Learned estimates of DFT results for known or invented materials (not first-principles results).

formula & space group & functional & mean longitudinal polar phonon [meV] \\
\hline
Mg4 P4 Sn1 & P4₂/nmc & ML-r2SCAN+rVV10 and r2SCAN & 38.8 \\